Source of all values: a machine-learned model estimating the named method's output, not calculations or measurements. Some random noise has been added.

The value we adopt for the surrogate HSE binding energy for neutral defects (energy released on pairing) of a complex of Sb on the Cd site and a S interstitial in cadmium telluride is 1.61 eV.
Evaluating the binding energy (positive if they attract) (between neutral defects) for Ca on Hf's site next to interstitial Pd in HfO2 (Pca21) with surrogate HSE gives 5.02 eV.
The binding energy (neutral pair from neutral constituents, energy cost of separating the pair) that surrogate HSE assigns to an As$_{O}$-P$_{O}$ pair in anatase titania (I4$_{1}$/amd, #141) is 1.3 eV.
For the binding energy (positive if they attract) (between neutral defects) for the Crᵢ-Pt_{Ti} associate in rutile titanium dioxide (P4₂/mnm), the surrogate HSE value is 2.60 eV.
Based on surrogate HSE, the Eb (energy released on pairing) for neutral defects for Te on O's site next to interstitial Mn in α-Al2O3 (R-3c) is estimated at -0.3 eV.
According to surrogate HSE, the complex binding energy for neutral pair from neutral constituents (energy cost of separating the pair) for Si replacing Se paired with La replacing Zn in zinc-blende ZnSe (F4̄3m) equals 1.8 eV.
